Estimates, from a fitted model

# ML-estimated band gap E_g [eV]
Cs2HfCl4Br2 is 4.71
ErSb2HoO8 is 4.13
HgF0.6Br0.4 is 2.49
AgMgInSe3 (Cm) is 1.84
V4FeS8 (F-43m) is 0.39
SrP2.91As0.09 is 1.33
Tl4PbS3 is 0.85
Tb4InSb0.75Bi0.25S9 is 1.94